Q: What does ML-r²SCAN+rVV10 give for monolayer BiOBr on NiSi2(110)?
A: The unrelaxed work of adhesion is 0.3 J/m2.

Q: What does ML-r2SCAN meta-GGA give for amorphous As$_{0.06}$Sb$_{0.23}$Se$_{0.11}$S$_{0.6}$ (remark: a learned potential made the glass)?
A: The static relative permittivity is 15.

Q: What does ML-r²SCAN+rVV10 give for a neutral Se-site vacancy (VSe) in BaNi$_{3}$Se$_{4}$ in P2 (Se-rich limit)?
A: The E$_{form}$ is 2.3 eV.

Task: estimate the ML-r²SCAN+rVV10 with HSE06 band edges result for ML h-BN contacted by ZrTe$_{2}$ (remark: this method failed a lab check).
Answer: E$_{c}$ − E$_{F}$ at the interface 3.9 eV

Q: What does ML-r2SCAN meta-GGA give for PrHfPtAu$_{3}$O$_{10}$ in P222?
A: The K$_{0}$ is 145 GPa.

Q: What does ML-r²SCAN, with HSE06's ε∞ give for GdInO$_{3}$ (gadolinium indate) in P6$_{3}$cm?
A: The ε(0) is 13.

Task: estimate the ML-r²SCAN+rVV10 with HSE06 band edges result for a S-on-Cd antisite (SCd) in MgZn$_{2}$CdS$_{4}$ in P-62m (in the growth limit that most favours this defect) (remark: further charges may be stable).
Answer: formation energy (E$_{F}$ = E$_{g}$/2) 2.0 eV

Q: What does ML-r²SCAN+rVV10 give for amorphous Al$_{0.7}$Na$_{0.25}$Ti$_{0.05}$O$_{1.275}$ (remark: a learned potential made the glass)?
A: The density ρ is 2.8 g/cm^3.

Q: What does ML-r²SCAN+rVV10 with HSE06 band edges give for R-3m Y2C(0001) on F-43m SiC(110) (remark: this method failed a lab check)?
A: The E$_{c}$ − E$_{F}$ at the interface is 0.7 eV.

Task: estimate the ML-HSE06 hybrid DFT result for a (20-1) slab of Ca$_{2}$Ge$_{3}$O$_{8}$ in C2/m (from the bulk band edges).
Answer: valence band maximum below the vacuum level 7.7 eV

Q: What does ML-r2SCAN meta-GGA give for LiGe3P3 in Pbam?
A: The G-modulus is 20 GPa.

Q: What does ML-r2SCAN meta-GGA give for TiPtZn in Cmcm?
A: The K$_{0}$ is 172 GPa.

Task: estimate the ML-r2SCAN meta-GGA result for a (120) slab of SrAl$_{6}$SnAs$_{8}$ in Pmn2$_{1}$.
Answer: valence band maximum below the vacuum level 5.0 eV

Q: What does ML-r²SCAN+rVV10 give for Rh2SnAs in Pmn21?
A: The G-modulus is 71 GPa.

Q: What does ML-r2SCAN meta-GGA give for Sr2HgCdS4 in I-42m (at 300 K)?
A: The phonon thermal conductivity of the isotopically pure crystal is 0.9 W/m·K.

Task: estimate the ML-r²SCAN+rVV10 result for amorphous Ga$_{0.89}$N$_{0.11}$ (2.395 g/cm3) (remark: a learned potential made the glass).
Answer: E 96 GPa